Properties predicted by machine learning.

Ba3Er2ZrO8 in No. 164 by ML-r²SCAN+U → effective mass (holes) 3.4 m_e
monolayer GaS supported on PdTe2 by ML-r²SCAN+rVV10 → unrelaxed work of separation W_sep 0.22 J m-2
Mg3MoN4 in No. 2, nitrogen-on-molybdenum antisite defect (N_{Mo}) by ML-HSE06 (remark: further charges may be stable) → (0/+) CTL above the VBM 1.31 eV
chalcopyrite CuAlTe2, titanium-on-aluminum substitution (Ti_{Al}) by ML-DD-RSH-CAM (remark: further charges may be stable) → (-/0) CTL above the VBM 1.16 eV
P21/m ZrTe3(001) on Fm-3m BaS(100) by ML-r²SCAN+rVV10 with HSE06 band edges (remark: this method failed a lab check) → Schottky barrier Φn 2.53 eV
bilayer TeCl2 by ML-r²SCAN+rVV10 (remark: this method failed a lab check) → work of adhesion 0.215 J m-2
Sr2YbSbO6 in Fm-3m by ML-r²SCAN and PBEsol+U → ε∞ 4.11
PbZrO3/LaY0.5Ga0.5O3 heterojunction, strained to Sr0.5Pb0.5ZrO3 (001) by an ML model of a dielectric-dependent hybrid+SOC (remark: this method failed a lab check) → hole barrier from PbZrO3 into LaGa0.5Y0.5O3 0.80 eV
La6MgAl in No. 123 by ML-r²SCAN → incompressibility 31.7 GPa
YGa5MoO12 in No. 14 by ML-r²SCANh (remark: without LO-TO splitting) → highest-frequency Γ mode without LO–TO splitting 891 cm-1
MnCO3 in No. 62, migration of the manganese vacancy, ion charge: 2, path: the easiest by ML-r²SCAN+rVV10 on a learned potential's paths → migration barrier Em 1.15 eV
GaAl2As3 in No. 9, tantalum-on-arsenic substitution (Ta_{As}) by ML-r²SCAN with HSE06 band edges (remark: further charges may be stable) → (-/0) CTL above the VBM 1.11 eV